At the ML-r²SCAN+rVV10 level, Mo2TaKSe6 [P-62m] (at T = 300 K) shows an isotopically pure lattice thermal conductivity of 6.0 W/m-K.
According to ML-r²SCAN+rVV10, amorphous Al-Zn-Si-La-O (cation ratio Al:Zn:Si:La = 73:12:9:6) (remark: a learned potential made the glass) has a formation energy relative to the pure elements of -3.09 eV/atom.
According to ML-r²SCAN+U and HSE06, FeP2O7 [P-1] has an optical dielectric constant of 3.66.
According to an ML model of a dielectric-dependent hybrid with spin–orbit coupling, the LaScxIn1−xO3 (x = 0.75)/BaHfxSn1−xO3 (x = 0.75) heterojunction grown on BaHf0.5Ti0.5O3(001) (remark: this method failed a lab check) has a conduction-band offset (BaHf0.75Sn0.25O3 minus LaSc0.75In0.25O3) of -0.57 eV.